Machine-learning estimates, not calculations

TaC(001) with a CoAl(110) overlayer was studied in ML-r2SCAN+rVV10 (remark: this method has passed no lab check, and failed one on pairs that react), where its work of separation (WoS) equals 2.84 J/m².
Within ML-r2SCAN+rVV10, MgCN2(01-12) [R-3m] on a MgTe2(100) [Pa-3] substrate is found to have a work of interfacial separation of 0.39 J/m².
PtCoO2(01-12) [R-3m] on an Au2O3(100) [Fdd2] substrate was studied in ML-r2SCAN+rVV10 (remark: this method failed a lab check: work of separation), where its work of interfacial separation equals 1.85 J/m².
Within ML-r2SCAN+rVV10, Fm-3m Ag(110) on Fm-3m NbN(100) is found to have a work of interfacial separation of 1.44 J/m².
InAs(100) [F-43m] on a Sr3Ti2O7(001) [I4/mmm] substrate was studied in ML-r2SCAN+rVV10, where its work of interfacial separation equals 0.64 J/m².
Fd-3m LaMg2(100) on P3m1 CuScS2(11-20) was studied in ML-r2SCAN+rVV10 (remark: this method failed a lab check: work of separation), where its work of interfacial separation equals 1.82 J/m².
SrH2(100) [Pnma] on a RbNdO2(10-14) [R-3m] substrate was studied in ML-r2SCAN+rVV10, where its work of interfacial separation equals 0.73 J/m².
Within ML-r2SCAN+rVV10, TbAs(100) [Fm-3m] on a KErTe2(10-14) [R-3m] substrate (remark: this method failed a lab check: work of separation) is found to have a work of interfacial separation of 0.71 J/m².
LuS(100) [Fm-3m] on a BaO2(001) [I4/mmm] substrate was studied in ML-r2SCAN+rVV10 (remark: this method failed a lab check: work of separation), where its work of interfacial separation equals 4.34 J/m².
Within ML-r2SCAN+rVV10, CuPd(110) on NiGe(111) (MnP structure) (remark: this method has passed no lab check, and failed one on pairs that react) is found to have a work of separation (WoS) of 3.33 J/m².
Im-3m Fe(110) on Fm-3m RbBr(100) was studied in ML-r2SCAN+rVV10 (remark: this method failed a lab check: work of separation), where its work of interfacial separation equals 0.27 J/m².
Within ML-r2SCAN+rVV10, LaCuO2(11-20) [R-3m] on a MgCl2(0001) [P-3m1] substrate is found to have a work of interfacial separation of 0.27 J/m².
Within ML-r2SCAN+rVV10, CoSn(0001) [P6/mmm] on a PbCl2(001) [Pnma] substrate (remark: this method failed a lab check: work of separation) is found to have a work of interfacial separation of 0.8 J/m².
Within ML-r2SCAN+rVV10, KTaO3(110) [Pm-3m] on a TlInS2(10-12) [P6_3/mmc] substrate is found to have a work of interfacial separation of 0.94 J/m².
Fm-3m Rh(111) on P4/nmm InBi(001) was studied in ML-r2SCAN+rVV10, where its work of interfacial separation equals 2.33 J/m².
Pna21 BiInO3(100) on P41212 MgAs4(100) was studied in ML-r2SCAN+rVV10, where its work of interfacial separation equals 0.94 J/m².